Machine-learning estimates, not calculations

crystal, theory, remark, work of separation [J/m²]
SrAl₄O₇(110) covered by Hf₂Te(001), ML-predicted r2SCAN+rVV10, this method failed a lab check: work of separation, 1.3
AuI(001) covered by InBi(001), ML-predicted r2SCAN+rVV10, this method failed a lab check: work of separation, 0.21
Mo₃B₂(100) covered by Pd₂Ge(11-21), ML-predicted r2SCAN+rVV10, -, 3.68
Rh(001) on LaGaO3(100) (orthorhombic perovskite structure), ML-predicted r2SCAN+rVV10, this method failed a lab check: a work of adhesion's change between two substrates, 1.92
Ag₂MoO₄(110) covered by Nb₅B₆(010), ML-predicted r2SCAN+rVV10, this method failed a lab check: work of separation, 2.95
Fe₃O₄(111) covered by NdB₆(111), ML-predicted r2SCAN+rVV10, -, 2.55
rhombohedral Al₂O₃(0001) covered by Li₂Se(110), ML-predicted r2SCAN+rVV10, -, 1.47
Cmc21 WP2(010) on Fm-3m TiC(100), ML-predicted r2SCAN+rVV10, -, 1.8
NiSi(001) covered by TiAl₃(001), ML-predicted r2SCAN+rVV10, -, 3.39
Fd-3m Fe3O4(111) on Pm-3m RuAl(100), ML-predicted r2SCAN+rVV10, -, 4.09
Sn(100) on V-ended V3Si(001) (A15 structure), ML-predicted r2SCAN+rVV10, "this method has passed no lab check, and failed one on pairs that react", 2.66
ZrTe(10-10) covered by Sn(101), ML-predicted r2SCAN+rVV10, -, 0.54